Surrogate-model predictions

estimated HSE06 hybrid DFT predicts that the tellurium–silicon complex (Te$_{O}$–Si$_{Sn}$) in tetragonal tin monoxide has an E$_{bind}$ (neutral pair from neutral constituents, > 0 is attractive) of 0.35 eV.
ML-estimated HSE06 hybrid DFT predicts that the silicon–niobium complex (Si$_{Mo}$–Nb$_{Mo}$) in 2H-molybdenum disulphide (P6$_{3}$/mmc) has an E$_{bind}$ (Nb$_{Mo}$′ + Si$_{Mo}$′ → (Nb$_{Mo}$-Si$_{Mo}$)′′, > 0 is attractive) of -0.4 eV.
ML-estimated HSE06 hybrid DFT gives the oxygen–indium complex (O$_{i}$–In$_{Hf}$) in monoclinic hafnia (P2$_{1}$/c) an E$_{bind}$ (Fermi level at the host's own trapped hole's level, > 0 is attractive) of 0.45 eV.
ML-predicted HSE06 hybrid DFT predicts that As on Si's site next to interstitial Ni in 4H-SiC (P63mc) has an E$_{bind}$ (neutral pair from neutral constituents, > 0 is attractive) of 0.82 eV.
ML-estimated HSE06 hybrid DFT predicts that the chlorine–tantalum complex (Cl$_{i}$–Ta$_{Zr}$) in baddeleyite (zirconium dioxide) has an E$_{bind}$ (Ta$_{Zr}^{•}$ + Cl$_{i}$′ → (Ta$_{Zr}$-Cl$_{i}$)$^{×}$, > 0 is attractive) of 0.4 eV.
surrogate r2SCAN meta-GGA gives ruthenium hopping between interstitial positions in GaN (gallium nitride) (neutral charge state) a migration barrier of 1.31 eV.
ML-predicted HSE06 hybrid DFT gives Li on W's site next to N on S's site in 2H-WS2 (P63/mmc) an E$_{bind}$ (neutral pair from neutral constituents, > 0 is attractive) of 0.63 eV.
ML-predicted HSE06 hybrid DFT gives the cadmium–boron complex (Cd$_{Ge}$–B$_{Ge}$) in argutite (germania) (remark: shallow levels aren't counted) a (+1/0) charge transition level above the VBM of 0.25 eV.
ML-HSE06 hybrid DFT gives the niobium–niobium complex (Nb$_{Sn}$–Nb$_{Sn}$) in rutile tin dioxide an E$_{bind}$ (Nb$_{Sn}^{•}$ + Nb$_{Sn}^{•}$ → (Nb$_{Sn}$-Nb$_{Sn}$)$^{••}$, > 0 is attractive) of -0.18 eV.
ML-estimated HSE06 hybrid DFT predicts that the niobium–carbon complex (Nb$_{Al}$–C$_{Al}$) in rhombohedral perovskite LAO has an E$_{bind}$ (C$_{Al}$′ + Nb$_{Al}^{×}$ → (C$_{Al}$-Nb$_{Al}$)′, > 0 is attractive) of 0.78 eV.
ML-HSE06 hybrid DFT gives the phosphorus–carbon complex (P$_{Si}$–C$_{O}$) in hafnon (hafnium silicate) an E$_{bind}$ (C$_{O}$′ + P$_{Si}^{•}$ → (C$_{O}$-P$_{Si}$)$^{×}$, > 0 is attractive) of 1.45 eV.
ML-estimated HSE06 hybrid DFT gives the phosphorus–magnesium complex (P$_{N}$–Mg$_{B}$) in h-boron nitride (P6$_{3}$/mmc) an E$_{bind}$ (Mg$_{B}$′ + P$_{N}^{×}$ → (Mg$_{B}$-P$_{N}$)′, > 0 is attractive) of 0.13 eV.
estimated r2SCAN meta-GGA gives oxygen-vacancy-assisted migration of oxygen-site tellurium in rhombohedral lithium tantalate (2+ charge state) a migration barrier of 2.83 eV.
surrogate HSE06 hybrid DFT gives Sn on Al's site next to W on Al's site in wurtzite AlN (P63mc) (remark: shallow levels aren't counted) a (+3/+2) charge transition level below the CBM of 3.69 eV.
ML-predicted HSE06 hybrid DFT predicts that Re on Zn's site next to Y on Zn's site in InGaZnO4 (P2/m) (an ordered alloy) (remark: shallow levels aren't counted) has a (+4/+3) charge transition level above the VBM of 1.4 eV.
estimated HSE06 hybrid DFT predicts that Ge on In's site next to Te on O's site in bixbyite In2O3 (Ia-3) has an E$_{bind}$ (neutral pair from neutral constituents, > 0 is attractive) of 0.61 eV.